Estimated by a model fitted to DFT

We ran ML-r2SCAN+rVV10 on Fm-3m PbTe(100) on F-43m GaN(100) and found that its separation work is 2.06 J/m².
We ran ML-r2SCAN+rVV10 on Fm-3m LaN(100) on I4/mcm Ba3SiO5(001) and found that its separation work is 0.72 J/m².
We ran ML-r2SCAN+rVV10 on Fe(110) on Nb2O5(111) (B-type pentoxide structure) (remark: this method failed a lab check: a work of adhesion's change between two substrates) and found that its ideal work of separation (W_sep) is 1.61 J/m².
We ran ML-r2SCAN+rVV10 on a MoSi2(101)/Ti3SiC2(0001) stack and found that its separation work is 4.28 J/m².
We ran ML-r2SCAN+rVV10 on a TaSi2(10-10)/hexagonal La(0001) stack and found that its separation work is 3.05 J/m².
We ran ML-r2SCAN+rVV10 on an YGe(010)/hexagonal C(0001) stack and found that its separation work is 0.75 J/m².
When a Bi(01-12)/Pd3Te2(110) stack is calculated with ML-r2SCAN+rVV10, the separation work is 1.27 J/m².
When a Zr5Te6(11-20)/Pt2Ge3(201) stack is calculated with ML-r2SCAN+rVV10, the separation work is 1.92 J/m².